Estimated by a model fitted to DFT

## silicon, substitutional Sb impurity adjacent to a substitutional Zn impurity (Sb$_{\mathrm{Si}}$–Zn$_{\mathrm{Si}}$)
ML-HSE06 results
remark: shallow levels aren't counted
(0/-1) CTL below the CBM: 0.85 eV

## indium phosphide, F substitutional on P adjacent to an In vacancy defect (F$_{\mathrm{P}}$–Vac$_{\mathrm{In}}$)
ML-HSE06 results
remark: shallow levels aren't counted
(+1/0) CTL above the VBM: 0.23 eV

## anatase titanium dioxide, Ga substitutional on Ti adjacent to a Co interstitial defect (Ga$_{\mathrm{Ti}}$–Co$_{\mathrm{i}}$)
ML-HSE06 results
binding energy for Ga$_{\mathrm{Ti}}^{×}$ + Co$_{\mathrm{i}}^{•••}$ ⇌ (Ga$_{\mathrm{Ti}}$–Co$_{\mathrm{i}}$)$^{•••}$ (positive = bound): 0.44 eV

## aluminum arsenide, vacancy-assisted diffusion of substitutional Re on Al sites, q = +1
ML-predicted HSE06 results
migration barrier: 2.44 eV

## zircon (ZrSiO$_{4}$), F substitutional on O adjacent to a Li substitutional on Zr (F$_{\mathrm{O}}$–Li$_{\mathrm{Zr}}$)
estimated HSE06 results
binding energy for E$_{F}$ at the VBM (positive = bound): 0.25 eV

## sapphire (alumina), Y substitutional on Al adjacent to a Be interstitial defect (Y$_{\mathrm{Al}}$–Be$_{\mathrm{i}}$)
estimated HSE06 results
binding energy for Y$_{\mathrm{Al}}^{×}$ + Be$_{\mathrm{i}}^{••}$ ⇌ (Y$_{\mathrm{Al}}$–Be$_{\mathrm{i}}$)$^{••}$ (positive = bound): 0.23 eV

## aluminum nitride, Mn substitutional on Al adjacent to a Mn substitutional on Al (Mn$_{\mathrm{Al}}$–Mn$_{\mathrm{Al}}$)
ML-predicted HSE06 results
binding energy for Mn$_{\mathrm{Al}}$′ + Mn$_{\mathrm{Al}}^{×}$ ⇌ (Mn$_{\mathrm{Al}}$–Mn$_{\mathrm{Al}}$)′ (positive = bound): 0.44 eV

## 4H-SiC in P63mc, Ga on Si's site next to Sc on C's site
ML-HSE06 results
remark: shallow levels aren't counted
(+1/0) CTL above the VBM: 1.11 eV

## IGZO in No. 10, Ge substitutional on Zn adjacent to a Sr substitutional on Ga (Ge$_{\mathrm{Zn}}$–Sr$_{\mathrm{Ga}}$), an ordered alloy
ML-estimated HSE06 results
remark: shallow levels aren't counted
(+2/+1) CTL above the VBM: 0.16 eV

## tetragonal strontium titanate, H diffusing interstitially, q = -1
surrogate HSE06 results
migration barrier: 0.81 eV

## gallium nitride, Li substitutional on Ga adjacent to a Sn substitutional on Ga (Li$_{\mathrm{Ga}}$–Sn$_{\mathrm{Ga}}$)
surrogate HSE06 results
remark: shallow levels aren't counted
(+1/0) CTL above the VBM: 0.22 eV

## alpha-beryllium oxide, I substitutional on O adjacent to a Ta substitutional on Be (I$_{\mathrm{O}}$–Ta$_{\mathrm{Be}}$)
ML-HSE06 results
binding energy for E$_{F}$ at the CBM (positive = bound): 1.46 eV

## monoclinic hafnium oxide in No. 14, Cu substitutional on Hf adjacent to a Na substitutional on Hf (Cu$_{\mathrm{Hf}}$–Na$_{\mathrm{Hf}}$)
estimated HSE06 results
binding energy for neutral defects (positive = bound): 1.27 eV

## rutile SnO2 in P42/mnm, Si on Sn's site next to interstitial H
estimated HSE06 results
binding energy for E$_{F}$ at the VBM (positive = bound): 0.03 eV

## tungstenite (tungsten disulfide) in No. 194, I substitutional on S adjacent to a W vacancy defect (I$_{\mathrm{S}}$–Vac$_{\mathrm{W}}$)
ML-estimated HSE06 results
binding energy for I$_{\mathrm{S}}^{•}$ + Vac$_{\mathrm{W}}$′′′ ⇌ (I$_{\mathrm{S}}$–Vac$_{\mathrm{W}}$)′′ (positive = bound): 2.39 eV

## bulk 2H-molybdenum disulfide, P diffusing interstitially, q = -1
ML-estimated HSE06 results
migration barrier: 0.99 eV